Machine-learning estimates, not calculations

[ML-predicted HSE06] wurtzite AlN [P63mc], C on Al's site next to Hf on Al's site: charge-conserving binding energy for C_Al(0) + Hf_Al(+1) → C_Al–Hf_Al(+1) = 0.97 eV